Learned estimates of DFT results:

TeNi₂Si(011) [Pmmn, orthorhombic]; ML-r2SCAN; surface energy: 0.66 J/m2
Tm₂CdS₄ thiospinel; ML-r2SCAN; ε_s: 12.8
amorphous SiO₂/HfO₂ with a mixed-oxide dipole layer (50% Ta, 50% Sn); ML-r2SCAN (remark: a learned potential made the glass; this method failed a lab check; the HfO2 is largely crystalline); ΔVt: -0.164 V
Ce₃CrBr₁₂ [P2₁, monoclinic]; ML-r2SCAN+U+rVV10; modulus of rigidity: 10.6 GPa
largely disordered Tl on amorphous HfO2; ML-r2SCAN (remark: a learned potential made the glass); unrelaxed W_sep: 0.32 J/m2
Mg (0001) on top of Al-terminated Ta₂AlC (0001); ML-r2SCAN+rVV10 (remark: this method failed a lab check); work of separation: 2.03 J/m2
Zr₂MnGa₈ [P4/mmm, tetragonal]; ML-r2SCAN; plasma frequency ω_p: 3.93 eV
Na₂ReBr₅F [I4mm, tetragonal]; ML-r2SCAN+rVV10; m_e*: 5.9 mₑ
antifluorite potassium sulfide; ML-HSE06; ε_inf: 2.88
Ru₃IrZnGa₃(112̄0) [R3̄m, rhombohedral]; ML-RPBE; RPBE-calculated hydrogen adsorption energy ΔE_H*: -0.46 eV
AlSb (110)/RbF (110) interface, fit 4; ML-r2SCAN+rVV10 (remark: this method failed a lab check); work of separation: 0.83 J/m2
PtBi₄(101) [I4₁/a, tetragonal]; ML-r2SCAN+rVV10; work function: 4.07 eV
3C-silver, isolated Pd solute atom; ML-r2SCAN; enthalpy of dissolution of the solute from its elemental form: -0.22 eV
La2Y2ZnFe2Ag [P21]; ML-r2SCAN; formation energy: -0.03 eV atom⁻¹
LaInO₃ (lanthanum indate) [Cmme, orthorhombic]; ML-r2SCAN+U; modulus of rigidity: 50 GPa
largely disordered TiZn/amorphous Al₂O₃; ML-r2SCAN (remark: a learned potential made the glass); unrelaxed W_sep: 2.92 J/m2
Ge (100) contacted by Ta₃Sb; ML-r2SCAN; areal energy density of the interface: 0.94 J/m2
Mg₃Cr₂Se₃S₃ [P4₂/mnm, tetragonal]; ML-r2SCAN and r2SCAN+rVV10; ε_s: 13.0
C [P63/mmc], dilute Ga solute; ML-r2SCAN+rVV10; enthalpy of dissolution of the solute from its elemental form: 6.91 eV
Hf₂ZnAu [P4mm, tetragonal]; ML-r2SCAN; plasma frequency ω_p: 4.21 eV
Ce₃Zr₃Ti₂GaGe₉ [I4/mcm, tetragonal]; ML-r2SCAN; compression modulus: 101 GPa
amorphous Al53La37Y10 oxide; ML-r2SCAN (remark: a learned potential made the glass); static dielectric constant: 15.8
SrLaO₂ [I4₁/amd, tetragonal]; ML-r2SCAN; compression modulus: 113 GPa
Mg₆Mn₅MoN₁₀ [P2₁/m, monoclinic]; ML-r2SCAN+rVV10; formation energy: -0.87 eV atom⁻¹